Surrogate-model predictions

ML-HSE06 predicts that a nearest-neighbor pair of Re at a B site and As on the N site in cubic BN has a binding energy at E_F = the valence band's top of -0.49 eV.